Approximate values from a learned model for real and hypothetical materials (not simulated directly).

Compound	Symmetry	Theory	Imaginary part of the dielectric constant due to interband transitions at 1.25 eV
In8Pd6Ti	C2/m	ML-r2SCAN	35
CoNbTa4	C2/m	ML-r2SCAN	44